Machine-learning estimates, not calculations

When a vacancy of N next to a vacancy of N in beta-Si3N4 (P63/m) is calculated with ML-estimated HSE06 hybrid DFT, the binding energy of the complex (energy cost of separating the pair) for neutral pair from neutral constituents is 1.67 eV.